{"compound": "α-Pt2Si(112) deposited on antifluorite K2S(111)", "method": "ML-r²SCAN+rVV10 with HSE06 band edges", "remark": "this method failed a lab check", "φBp [eV]": 1.19}
{"compound": "C15 NdMg2(110) deposited on orthorhombic LaYO3(001)", "method": "ML-r²SCAN+rVV10 with HSE06 band edges", "remark": "this method failed a lab check; 4f levels left out", "φBp [eV]": 4.21}